Estimated by a model fitted to DFT

[ML-estimated HSE06] 2H-MoS2, tungsten atom occupying a molybdenum site next to a chromium atom at an interstitial site: defect-pair binding energy for W_Mo(0) + Cr_i(+1) → W_Mo–Cr_i(+1) = 0.03 eV
[surrogate HSE06] β-Si3N4 (P63/m), Be_i interstitial beside a vacant N site: equilibrium binding energy at the conduction band's bottom = 2.17 eV
[estimated HSE06] o-HfO2 (Pca21), 1NN complex of an interstitial Cu atom with B occupying one Hf site: fixed-charge binding energy (q = -3) = 1.5 eV
[estimated HSE06] silicon, extra, interstitial H atom beside a H_Si substitution: neutral complex dissociation energy = 2.55 eV
[ML-predicted HSE06] h-BN (P63/mmc), 1NN complex of a single Hf atom replacing B with Ge at a site normally held by B: binding energy of the pair in charge state -1 = 1.15 eV
[ML-estimated HSE06] alpha-SnO, complex formed by a gallium-for-tin substitution and an interstitial vanadium atom: complex binding energy ((Ga_Sn-vanadiumᵢ)⁺² formed from Ga_Sn⁻¹ + vanadiumᵢ⁺³, isolated defects minus complex) = 1.28 eV
[ML-predicted HSE06] tetragonal SrTiO3, single Al atom replacing Ti next to the Sn_Sr substitutional defect: equilibrium binding energy at mid-gap = 0.14 eV
[ML-HSE06] bixbyite In2O3, one Fe atom in an interstitial position immediately neighbouring the I_O substitutional defect: neutral complex dissociation energy = 0.15 eV
[ML-predicted HSE06] wurtzite BeO, Na on Be's site next to Sr on Be's site: reaction energy gain for Na_Be(0) + Sr_Be(+1) → Na_Be–Sr_Be(+1) = 1.02 eV
[ML-HSE06] zinc-blende ZnSe, first-neighbour pair formed by a vacancy left by a missing Se atom and the Sn-on-Zn substitution: complex binding energy for total charge -1 = 1.6 eV
[ML-HSE06] zinc-blende SiGe, Bi_Si-P_Si pair, an ordered alloy: energy lowering upon pairing, Bi_Si(-1) + P_Si(+1) → Bi_Si–P_Si(0) = 0.38 eV
[ML-predicted HSE06] α-Al2O3, In atom occupying an Al site paired with a Se_O substitution: complex binding energy for total charge +2 = 0.41 eV
[ML-predicted HSE06] wurtzite AlN, complex of substitutional Ca on the Al sublattice and a N interstitial: Fermi-level-dependent binding energy at mid-gap = 0.43 eV
[ML-estimated HSE06] monoclinic Ga2O3, P at a Ga site next to an extra, interstitial Li atom: energy lowering upon pairing, P_Ga(0) + Li_i(+1) → P_Ga–Li_i(+1) = 0.38 eV
[estimated HSE06] 4H-SiC, Fe_C substitutional defect in the first coordination shell of one Mg atom in place of a host Si atom: charge-conserving binding energy for Fe_C(+1) + Mg_Si(-1) → Fe_C–Mg_Si(0) = 2.85 eV
[surrogate HSE06] germanium, substitutional indium on the germanium sublattice paired with a potassium atom at an interstitial site: binding energy (Fermi level at the conduction band's bottom) = 0.43 eV
[ML-predicted HSE06] tungstenite (WS2) (P63/mmc), interstitial F next to interstitial Li: binding energy (positive if they attract) (Fermi level at the valence band's top) = 0.65 eV
[ML-HSE06] zinc-blende CdTe, P_Te-Ni_i complex: neutral complex dissociation energy = 1.18 eV
[ML-predicted HSE06] α-GaN, Cl_N-Ge_Ga pair: binding energy associated with Cl_N(+2) + Ge_Ga(+1) → Cl_N–Ge_Ga(+3) = -1.36 eV
[ML-predicted HSE06] rutile SnO2, nearest-neighbour pair of a single Li interstitial and Lu on the Sn sublattice: binding energy evaluated at the conduction band's bottom = 0.59 eV
[estimated HSE06] monoclinic ZrO2 (P21/c), Y at a Zr site beside P in place of one Zr atom: E_B (neutral) = 4.43 eV
[estimated HSE06] anatase TiO2, Cl_O-Fe_Ti complex: binding energy (positive if they attract) (Fermi level at the conduction band's bottom) = 0.62 eV
[ML-estimated HSE06] HfZrO4 (Pc), In on Hf's site next to Sr on Hf's site, an ordered alloy: association energy for In_Hf(0) + Sr_Hf(+1) → In_Hf–Sr_Hf(+1) = 0.53 eV
[ML-estimated HSE06] HfSiO4 (I41/amd), Ag_Si-Al_Hf pair: fixed-charge binding energy for Ag_Si(-3) + Al_Hf(-1) → Ag_Si–Al_Hf(-4) = -0.55 eV